Estimates, from a fitted model

Table. ML-estimated thermal conductivity [W/(m K)].
Ag3SeBr: 0.312
KMnAs3O6: 1.84
GaNaSe2: 1.62
Sr2.96Sc0.04Al2Si3O12H0.28: 3.36
YOAsS2: 2.11
Ca2.258Cu0.7Mn0.003Fe0.099Al1.94Si3O12: 4.45
KCo2Br5: 1.04
Zr3Cs2Br12O: 0.481
LiSm3ScTl3Te8: 0.57
cubic Cd0.86Mn0.14Te (F-43m): 1.73
Ca1.88Tb2.12Bi3: 2.73
Ag2CaO2: 2.07
AsSTb: 2.70
Ca5BaO6: 5.1
Fddd Rb2MnSnSe4: 0.92
Ti4GeTe4: 1.25